Estimated by a model fitted to DFT

compound	space group	system	method	migration barrier [eV]
4H-silicon carbide	P63mc, No. 186	diffusion of the Mn_Si-V_Si complex, -2 charge state	estimated r2SCAN meta-GGA	3.38
zinc-blende ZnSe	F-43m, No. 216	In hopping between interstitial positions, +3 charge state	ML-predicted r2SCAN meta-GGA	1.26
bixbyite yttrium oxide	Ia-3, No. 206	diffusion of the Cl_O-V_O complex, +3 charge state	surrogate r2SCAN meta-GGA	1.8
wurtzite aluminum nitride	P63mc, No. 186	diffusion of the Cd_Al-V_Al complex, -4 charge state	ML-predicted r2SCAN meta-GGA	2.4